Estimated by a model fitted to DFT

crystal  method  remark  W_sep [J/m²]
rhombohedral Th3N4(0001) grown on monoclinic PbTi3O7(001)  ML-r2SCAN+rVV10  -  2.3
P42/mnm IrO2(110) on Immm LiC(011)  ML-r2SCAN+rVV10  this method failed a lab check: work of separation  2